A fitted model's guesses for possibly hypothetical materials (not first-principles results).

- orthorhombic SrMgIn<sub>4</sub> (space group Immm): ML-r²SCAN mean linear CTE at 300 K 20.6 ×10⁻⁶ K⁻¹
- triclinic Tm<sub>4</sub>Sb<sub>3</sub>RuO<sub>12</sub> (space group P-1): ML-r²SCAN, quasi-harmonic to first order mean linear thermal expansion coefficient at 300 K from r2SCAN 6.8 ×10⁻⁶ K⁻¹
- hexagonal TaGa<sub>2</sub> (space group P6/mmm): ML-r²SCAN, quasi-harmonic to first order mean linear thermal expansion coefficient at 300 K from r2SCAN 11.8 ×10⁻⁶ K⁻¹
- monoclinic Ta<sub>3</sub>Te<sub>4</sub>Se<sub>2</sub> (space group C2/m): ML-r²SCAN+rVV10, quasi-harmonic to first order mean linear thermal expansion coefficient at 300 K from r2SCAN 16.1 ×10⁻⁶ K⁻¹
- hexagonal TaCu<sub>3</sub> (space group P-6m2): ML-r²SCAN mean linear CTE at 300 K 12.0 ×10⁻⁶ K⁻¹
- monoclinic Al<sub>2</sub>Zn<sub>3</sub>Ga<sub>2</sub>As<sub>10</sub> (space group P2<sub>1</sub>/c): ML-r²SCAN mean linear CTE at 300 K 7.5 ×10⁻⁶ K⁻¹
- Ta12V11SiC4 (space group Imma): ML-r²SCAN, quasi-harmonic to first order mean linear thermal expansion coefficient at 300 K from r2SCAN 5.5 ×10⁻⁶ K⁻¹
- hexagonal YZrC<sub>4</sub> (space group P6<sub>3</sub>/mmc): ML-r²SCAN, quasi-harmonic to first order mean linear thermal expansion coefficient at 300 K from r2SCAN 7.9 ×10⁻⁶ K⁻¹
- monoclinic Pb<sub>4</sub>MnSb<sub>3</sub>O<sub>13</sub> (space group Cm): ML-r²SCAN, quasi-harmonic to first order mean linear thermal expansion coefficient at 300 K from r2SCAN 7.7 ×10⁻⁶ K⁻¹
- orthorhombic TlNaMgCl<sub>4</sub> (space group Pnma): ML-r²SCAN, quasi-harmonic to first order mean linear thermal expansion coefficient at 300 K from r2SCAN 32.4 ×10⁻⁶ K⁻¹
- orthorhombic Cs<sub>3</sub>YBi<sub>2</sub> (space group Ibam): ML-r²SCAN, quasi-harmonic to first order mean linear thermal expansion coefficient at 300 K from r2SCAN 24.2 ×10⁻⁶ K⁻¹
- monoclinic Ac<sub>6</sub>TaNb<sub>3</sub>As<sub>4</sub>O<sub>28</sub> (space group C2/m): ML-r²SCAN, quasi-harmonic to first order mean linear thermal expansion coefficient at 300 K from r2SCAN 5.2 ×10⁻⁶ K⁻¹
- hexagonal GeSe (space group P6<sub>3</sub>/mmc): ML-r²SCAN, quasi-harmonic to first order mean linear thermal expansion coefficient at 300 K from r2SCAN 15.4 ×10⁻⁶ K⁻¹
- rhombohedral GeTe<sub>2</sub> (space group R-3m): ML-r²SCAN+rVV10 mean linear CTE at 300 K 16.8 ×10⁻⁶ K⁻¹
- NbMnB (space group P-62m): ML-r²SCAN mean linear CTE at 300 K 5.9 ×10⁻⁶ K⁻¹
- monoclinic Sr<sub>3</sub>Ge<sub>2</sub>Sb<sub>4</sub> (space group P2<sub>1</sub>/c): ML-r²SCAN mean linear CTE at 300 K 13.4 ×10⁻⁶ K⁻¹
- CaLaBO4 (space group P212121): ML-r²SCAN, quasi-harmonic to first order mean linear thermal expansion coefficient at 300 K from r2SCAN 11.0 ×10⁻⁶ K⁻¹
- orthorhombic MnRu<sub>5</sub>Ir<sub>6</sub> (space group Cmmm): ML-r²SCAN, quasi-harmonic to first order mean linear thermal expansion coefficient at 300 K from r2SCAN 7.2 ×10⁻⁶ K⁻¹
- triclinic Zr<sub>8</sub>GeSi<sub>7</sub> (space group P-1): ML-r²SCAN, quasi-harmonic to first order mean linear thermal expansion coefficient at 300 K from r2SCAN 7.7 ×10⁻⁶ K⁻¹
- trigonal InCu<sub>6</sub>Zn<sub>5</sub> (space group P-3m1): ML-r²SCAN, quasi-harmonic to first order mean linear thermal expansion coefficient at 300 K from r2SCAN 20.6 ×10⁻⁶ K⁻¹
- cubic Lu<sub>3</sub>Cu<sub>3</sub>Sb<sub>4</sub> (space group I-43d): ML-r²SCAN, quasi-harmonic to first order mean linear thermal expansion coefficient at 300 K from r2SCAN 14.3 ×10⁻⁶ K⁻¹
- hexagonal La<sub>2</sub>PbC (space group P6<sub>3</sub>/mmc): ML-r²SCAN, quasi-harmonic to first order mean linear thermal expansion coefficient at 300 K from r2SCAN 11.5 ×10⁻⁶ K⁻¹
- trigonal Cu<sub>2</sub>AlSi<sub>2</sub> (space group P-3m1): ML-r²SCAN mean linear CTE at 300 K 13.4 ×10⁻⁶ K⁻¹
- Ca3BN3 (space group P4/mmm): ML-r²SCAN mean linear CTE at 300 K 12.2 ×10⁻⁶ K⁻¹
- hexagonal Hf<sub>2</sub>ZrS<sub>3</sub> (space group P-62m): ML-r²SCAN, quasi-harmonic to first order mean linear thermal expansion coefficient at 300 K from r2SCAN 7.6 ×10⁻⁶ K⁻¹
- SiGeSe4 (space group P4/ncc): ML-r²SCAN+rVV10 mean linear CTE at 300 K 13.1 ×10⁻⁶ K⁻¹
- trigonal HfTa<sub>2</sub>Ni<sub>2</sub>CuInSn<sub>2</sub> (space group P3m1): ML-r²SCAN, quasi-harmonic to first order mean linear thermal expansion coefficient at 300 K from r2SCAN 7.6 ×10⁻⁶ K⁻¹
- rhombohedral ScTaC<sub>2</sub> (space group R-3m): ML-r²SCAN, quasi-harmonic to first order mean linear thermal expansion coefficient at 300 K from r2SCAN 6.2 ×10⁻⁶ K⁻¹
- cubic HfMnFe<sub>4</sub> (space group Pm-3m): ML-r²SCAN, quasi-harmonic to first order mean linear thermal expansion coefficient at 300 K from r2SCAN 10.7 ×10⁻⁶ K⁻¹
- Ce3Ir9S3O (space group P-6m2): ML-r²SCAN mean linear CTE at 300 K 8.8 ×10⁻⁶ K⁻¹
- hexagonal Rb<sub>3</sub>NbF<sub>8</sub> (space group P6<sub>3</sub>mc): ML-r²SCAN+rVV10, quasi-harmonic to first order mean linear thermal expansion coefficient at 300 K from r2SCAN 29.1 ×10⁻⁶ K⁻¹
- monoclinic MoPd<sub>2</sub> (space group P2/m): ML-r²SCAN, quasi-harmonic to first order mean linear thermal expansion coefficient at 300 K from r2SCAN 9.9 ×10⁻⁶ K⁻¹